Surrogate-model predictions for known or invented materials (not simulated directly).

* Ni2ThH2 in P6/mmm, no. 191: ML-r2SCAN Drude plasma energy ħΩ_p 5.29 eV
* InY3N4 in I4/mmm, no. 139, native N interstitial: an ML model of the study of a defect (r2SCAN, against HSE06's band edges) (remark: further charges may be stable) E_form (mid-gap Fermi level, growth conditions favoring the defect) 3.17 eV
* face-centered cubic Pt(111)/distorted antiperovskite Ca3AsN(110) interface: ML-r2SCAN+rVV10 with HSE06 band edges (remark: this method failed a lab check) φBn 1.52 eV
* melt-quenched amorphous 31.9Al2O3·61.1SiO2·6.9B2O3: ML-r2SCAN with HSE06's shift (remark: a learned potential made the glass; this method failed a lab check) estimated optical gap E_opt from Tauc extrapolation 6.45 eV
* Cu2HfAl in R3, (2-1-13) surface: ML-r2SCAN WF 4.27 eV
* V3MgO8 in P1, no. 1: ML-r2SCAN shear elastic modulus 53 GPa
* Cr on an AlN(000-1) substrate: ML-r2SCAN with HSE06 band edges (remark: this method failed a lab check) φBn 2.23 eV
* V2ScAgTe4 in P21/m, no. 11, substitutional F on the Te site: ML-HSE06 (remark: further charges may be stable) (0/+) level relative to the valence band maximum 0.92 eV